Machine-learning estimates, not calculations

- fcc copper(111)/rhombohedral RbTbSe₂(10-14): surrogate r²SCAN+rVV10 (remark: this method failed a lab check: work of separation) work of separation per unit area 0.87 J m-2
- hexagonal carbon(0001)/rhombohedral RbSmSe₂(0001): surrogate r²SCAN+rVV10 (remark: this method failed a lab check: work of separation) work of separation per unit area 0.21 J m-2
- Fd-3m Gd2Ti2O7(100) on P-421m BaS3(001): surrogate r²SCAN+rVV10 work of separation per unit area 0.94 J m-2
- AuCu3-type TmIn₃(100)/cubic silicon(111): surrogate r²SCAN+rVV10 (remark: this method failed a lab check: work of separation) work of separation per unit area 2.35 J m-2
- Cmc21 Si2N2O(110) on P63mc AlN(0001)A: surrogate r²SCAN+rVV10 work of separation per unit area 2.47 J m-2
- orthorhombic nickel monosilicide (001)/cubic iron(110): surrogate r²SCAN+rVV10 work of separation per unit area 3.69 J m-2
- cubic zirconium oxysulfide (110)/tetragonal lanthanum oxyfluoride (100): surrogate r²SCAN+rVV10 work of separation per unit area 2.03 J m-2
- Im-3m Li(110) on Pbcn Mo2C(010): surrogate r²SCAN+rVV10 work of separation per unit area 2.66 J m-2
- aluminum(001)/disilicon dinitride oxide (110) (sinoite structure) stack: surrogate r²SCAN+rVV10 (remark: this method failed its lab check) interface separation energy 1.58 J m-2
- cubic Nb₃Pt(110)/hexagonal tungsten carbide (10-10): surrogate r²SCAN+rVV10 work of separation per unit area 5.53 J m-2
- orthorhombic cobalt sulfarsenide (010)/tetragonal Sr₃Ti₂O₇(001): surrogate r²SCAN+rVV10 work of separation per unit area 0.69 J m-2
- orthorhombic Si₂CN₄(100)/tetragonal Sr₄P₂O(001): surrogate r²SCAN+rVV10 work of separation per unit area 1.21 J m-2